Surrogate-model predictions

Task: estimate the surrogate HSE06 result for Sc on Si's site next to interstitial Na in 4H-SiC (remark: shallow levels aren't counted).
Answer: ε(+1/0) measured down from the conduction band edge 3.01 eV